Learned estimates of DFT results:

With ML-DFT-r2SCAN, we obtain for the (10-11) surface of Tl2SeS2 in P3m1 (from the bulk band edges) an E_vac − E_VBM of 4.9 eV.
Calculations on the (101) orthorhombic LaScTe2SO surface in Pnma (from the bulk band edges) with ML-DFT-HSE06 yield an E_vac − E_VBM of 4.9 eV.
With ML-r2SCAN+rVV10, we obtain for the (100) tetragonal SrMgBiF surface in P4/nmm (from the bulk band edges) an E_vac − E_VBM of 3.7 eV.
Calculations on the (101) surface of LaAsO4 in I41/a (from the bulk band edges) with ML-DFT-HSE06 yield an E_vac − E_VBM of 6.8 eV.
Calculations on the (001) surface of LaYSiS5 in P212121 (from the bulk band edges) with ML-r2SCAN+rVV10 yield an E_vac − E_VBM of 6.2 eV.
Calculations on the (0001) hexagonal Cs3Te2S surface in P-62m (from the bulk band edges) with ML-r2SCAN+rVV10 yield an E_vac − E_VBM of 2.8 eV.
Calculations on the (010) monoclinic MnZrO4 surface in P2_1/c (from the bulk band edges) with ML-r2SCAN+U yield an E_vac − E_VBM of 7.6 eV.
With ML-DFT-r2SCAN, we obtain for the (110) triclinic C6H14N2O10 surface in P-1 (from the bulk band edges) an E_vac − E_VBM of 6.7 eV.
Calculations on the (0001) rhombohedral Fe2SrWO6 surface in R-3 (from the bulk band edges) with ML-DFT-HSE06 yield an E_vac − E_VBM of 3.3 eV.
Calculations on the (10-10) surface of BiTiAsO6 in P-31c (from the bulk band edges) with ML-DFT-HSE06 yield an E_vac − E_VBM of 6.6 eV.
Calculations on the (011) orthorhombic TlAgHfS3 surface in Cmcm (from the bulk band edges) with ML-DFT-HSE06 yield an E_vac − E_VBM of 5.8 eV.
Calculations on the (010) orthorhombic ZnBe2S3 surface in Imm2 (from the bulk band edges) with ML-r2SCAN+rVV10 yield an E_vac − E_VBM of 6.4 eV.